A fitted model's guesses for materials that may not exist (not simulated directly):

ML-r2SCAN shifted to the HSE06 gap gives Ca5 Mg1 O13 Te1 W2 [P-1] an E_onset (direct absorption, α = 10/μm) of 3.00 eV.